# Estimates from a network trained on simulations for materials that may not exist (not first-principles results)

At the ML-r²SCAN+rVV10 level, MoSSe monolayer (S side down)/CoSi2(110) shows a unrelaxed work of separation of 0.80 J/m². At the ML-r²SCAN+rVV10 level, MoTe2 monolayer/TaSe2 shows a unrelaxed work of separation of 0.34 J/m². At the ML-r²SCAN+rVV10 level, monolayer PdSe2 on Re(0001) shows a unrelaxed work of separation of 4.02 J/m². At the ML-r²SCAN+rVV10 level, PbI2 monolayer/Pt(110) shows a unrelaxed work of separation of 1.36 J/m². At the ML-r²SCAN+rVV10 level, antimonene monolayer/TiSe2 shows a unrelaxed work of separation of 0.26 J/m². According to ML-r²SCAN+rVV10, monolayer MoSSe (S side down) on ZrSiTe has a unrelaxed work of separation of 0.29 J/m². At the ML-r²SCAN+rVV10 level, SnS monolayer/As(01-12) shows a unrelaxed work of separation of 0.41 J/m². At the ML-r²SCAN+rVV10 level, α-In2Se3 monolayer (octahedral In down)/Os(0001) shows a unrelaxed work of separation of 2.54 J/m². According to ML-r²SCAN+rVV10, WSSe monolayer (Se side down)/TiTe2 has a unrelaxed work of separation of 0.28 J/m². According to ML-r²SCAN+rVV10, antimonene monolayer/Ir(110) has a unrelaxed work of separation of 3.72 J/m². At the ML-r²SCAN+rVV10 level, ZrS2 monolayer/Ga(010) shows a unrelaxed work of separation of 0.86 J/m². At the ML-r²SCAN+rVV10 level, SnSe2 monolayer/Ag(110) shows a unrelaxed work of separation of 1.09 J/m². According to ML-r²SCAN+rVV10, InSe monolayer/Ni(100) has a unrelaxed work of separation of 1.88 J/m². According to ML-r²SCAN+rVV10, BiOCl monolayer/Ni(100) has a unrelaxed work of separation of 0.72 J/m². At the ML-r²SCAN+rVV10 level, BiOI monolayer/Sb(0001) shows a unrelaxed work of separation of 0.23 J/m². At the ML-r²SCAN+rVV10 level, monolayer Sb2Te3 on HfN(100) shows a unrelaxed work of separation of 1.57 J/m². According to ML-r²SCAN+rVV10, GeSe monolayer/Cu(100) has a unrelaxed work of separation of 1.34 J/m². At the ML-r²SCAN+rVV10 level, PtS2 monolayer/NiTe2 shows a unrelaxed work of separation of 0.30 J/m². At the ML-r²SCAN+rVV10 level, monolayer PtS2 on Ta2Se shows a unrelaxed work of separation of 0.38 J/m². At the ML-r²SCAN+rVV10 level, monolayer Bi2Te3 on Pt3Sn(111) shows a unrelaxed work of separation of 1.13 J/m². According to ML-r²SCAN+rVV10, monolayer ZrSe2 on Sb(01-12) has a unrelaxed work of separation of 0.36 J/m². At the ML-r²SCAN+rVV10 level, monolayer ZrS2 on Ag(110) shows a unrelaxed work of separation of 0.92 J/m². According to ML-r²SCAN+rVV10, monolayer HfS2 on Au(110) has a unrelaxed work of separation of 0.72 J/m². According to ML-r²SCAN+rVV10, WSi2N4 monolayer/Ru(10-10) has a unrelaxed work of separation of 0.61 J/m².